Estimated by a model fitted to DFT

## h-boron nitride, substitutional C on the B site next to substitutional Se on the N site
ML-predicted hybrid DFT (HSE06) results
remark: shallow levels aren't counted
transition level above valence band (-1/-2): 5.52 eV

## m-zirconium(IV) oxide, substitutional La on the Zr site next to an O self-interstitial
surrogate hybrid DFT (HSE06) results
binding energy (positive if they attract) (La_Zr(-1) + O_i(-2) → La_Zr–O_i(-3)): 0.16 eV

## zinc-blende cadmium(II) telluride, substitutional Br on the Te site next to substitutional Si on the Cd site
ML-hybrid DFT (HSE06) results
binding energy (positive if they attract) (Br_Te(+1) + Si_Cd(+2) → Br_Te–Si_Cd(+3)): -0.65 eV

## MgO (Fm-3m), Al on Mg's site next to Hf on Mg's site
ML-estimated hybrid DFT (HSE06) results
binding energy (positive if they attract) (Al_Mg(+1) + Hf_Mg(+1) → Al_Mg–Hf_Mg(+2)): -0.3 eV

## rutile germanium(IV) oxide (P42/mnm, tetragonal), substitutional Ta on the Ge site next to a missing O atom
surrogate hybrid DFT (HSE06) results
binding energy (positive if they attract) (Ta_Ge(+1) + v_O(+2) → Ta_Ge–v_O(+3)): -0.81 eV

## wurtzite ZnO (P63mc), Sr on Zn's site next to Y on Zn's site
ML-hybrid DFT (HSE06) results
binding energy (positive if they attract) (Sr_Zn(0) + Y_Zn(+1) → Sr_Zn–Y_Zn(+1)): -0.01 eV

## alpha-calcium difluoride, substitutional In on the Ca site next to substitutional Re on the Ca site
ML-predicted hybrid DFT (HSE06) results
remark: shallow levels aren't counted
transition level below conduction band (+2/+1): 3.26 eV

## c-diindium trioxide, substitutional Ag on the In site next to an interstitial Na atom
estimated hybrid DFT (HSE06) results
remark: shallow levels aren't counted
transition level above valence band (0/-1): 0.95 eV